BiSnAg$_2$CoSe$_6$ in Pmm2, #25 by ML-r2SCAN => bulk modulus B$_0$ 46 GPa
Na$_{3}$ScO$_{3}$ in P2$_{1}$/c by ML-r2SCAN, quasi-harmonic to first order => r2SCAN-calculated average linear thermal expansivity at T = 300 K 18 ppm/K
Cd$_2$Rb$_4$Cl$_3$O$_2$F (001) surface in C2/m, #12 by ML-r2SCAN+rVV10 => surface energy γ 0.3 J/m²
Ga$_{0.1875}$In$_{0.8125}$As/Ga$_{0.125}$In$_{0.875}$P heterojunction, (001) orientation, at the in-plane lattice constant of InP by ML-HSE06 + spin-orbit coupling (remark: this method failed a lab check) => valence band offset (In$_{0.8125}$Ga$_{0.1875}$As relative to In$_{0.875}$Ga$_{0.125}$P) 0.5 eV
V(110)/BaGeF$_6$(01-12) junction by ML-r2SCAN+rVV10 (remark: this method failed a lab check) => interface separation energy 1.1 J/m²
Pt$_2$LaGeSb in P4/nmm, #129 by ML-HSE06 => estimated energy gap 0.0 eV
PdSbO4 in R3, Sb and Pd on each other's sites, charge: 0 by ML-r2SCAN => formation energy of a close antisite pair 0.1 eV
non-crystalline Hf$_{0.53}$Al$_{0.47}$O$_x$N$_y$ (N/(N+O) = 0.22) by ML-r2SCAN+rVV10 (remark: a learned potential made the glass) => formation energy -3.0 eV/atom
LaRu$_2$/diamond(111) contact by ML-r2SCAN => interfacial energy γ 2.8 J/m²
Ni2CoTeO6 in R3 by ML-r2SCAN+U => conduction-band effective mass 0.4 m_0
In$_{0.25}$Al$_{0.625}$Ga$_{0.125}$Sb/In$_{0.625}$Ga$_{0.375}$As$_{0.5625}$Sb$_{0.4375}$ heterojunction, (001) orientation, at the in-plane lattice constant of AlAs$_{0.125}$Sb$_{0.875}$ by ML-HSE06 + spin-orbit coupling (remark: this method failed a lab check) => conduction band offset (In$_{0.625}$Ga$_{0.375}$As$_{0.5625}$Sb$_{0.4375}$ relative to In$_{0.25}$Al$_{0.625}$Ga$_{0.125}$Sb) -1.1 eV
non-crystalline Al$_{0.62}$Hf$_{0.3}$P$_{0.08}$O$_{1.73}$ by ML-r2SCAN with HSE06's shift (remark: a learned potential made the glass; this method failed a lab check) => estimated Tauc gap energy E$_T$ 6.0 eV